ML-HSE06 predicts that rhombohedral Li₃VO₃Se in R3c has a predicted Eg of 3.72 eV.

ML-HSE06 gives Ac4Al3CrO12 in Cc a predicted Eg of 4.77 eV.

ML-HSE06 gives cubic potassium hexafluoroarsenate(V) (KAsF₆) in Pa-3 a predicted Eg of 8.14 eV.

ML-HSE06 gives Ti8ZnFe7F48 in P21/c a predicted Eg of 1.76 eV.

ML-DD-r2SCANH with spin-orbit coupling predicts that monoclinic Cu₆P₂Se₅S₃ in Pm has a predicted Eg of 1.26 eV.

ML-HSE06 gives Ca2PSe3 in Pm a predicted Eg of 1.10 eV.

ML-HSE06 gives monoclinic In₂Ga₄Al₂SbAs₇ in Pm a predicted Eg of 1.17 eV.

ML-HSE06 gives cubic potassium metaaluminate a predicted Eg of 5.11 eV.

ML-HSE06+D3 predicts that trigonal magnesium difluoride (MgF₂) in P-3m1 has a predicted Eg of 9.36 eV.

ML-HSE06 gives rhombohedral RbLuSe₂ in R-3m a predicted Eg of 2.80 eV.

ML-HSE06 predicts that orthorhombic NiFe₂SiO₆ in Cmcm has a predicted Eg of 3.11 eV.

ML-DD-r2SCANH with spin-orbit coupling gives tetragonal CdMg₄Se₅ in I-4 a predicted Eg of 3.97 eV.

ML-HSE06 predicts that monoclinic Sr₂SbO₂SI in P2₁/m has a predicted Eg of 3.58 eV.

ML-HSE06 gives monoclinic C₅H₁₀Br₂O₂ in C2 a predicted Eg of 5.77 eV.

ML-DD-r2SCANH with spin-orbit coupling gives monoclinic Rb₂Cu₂SnTe₄ in C2/c a predicted Eg of 1.09 eV.

ML-HSE06+D3 predicts that Ag2GeSeS2 in Cmc21 has a predicted Eg of 1.54 eV.

ML-HSE06 gives CaNi4Rh2 in I4/mmm a predicted Eg of 0.00 eV.

ML-HSE06 predicts that BaSrAsH in P21/c has a predicted Eg of 1.97 eV.

ML-DD-r2SCANH with spin-orbit coupling predicts that monoclinic Y₄Ga₂O₉ in P2₁/c has a predicted Eg of 6.66 eV.

ML-HSE06 predicts that monoclinic Mn₃Se₁₀ in C2 has a predicted Eg of 0.14 eV.

ML-HSE06 gives triclinic ZrSeTeI₂ in P-1 a predicted Eg of 1.38 eV.

ML-HSE06 gives tetragonal Tl₂Hg₅Te₈ in I-4m2 a predicted Eg of 0.19 eV.

ML-HSE06 gives orthorhombic HfZr₂N₄ in Cmc2₁ a predicted Eg of 0.79 eV.

ML-HSE06 predicts that monoclinic Ca₂Cr₃Fe₂O₁₃ in Cm has a predicted Eg of 1.35 eV.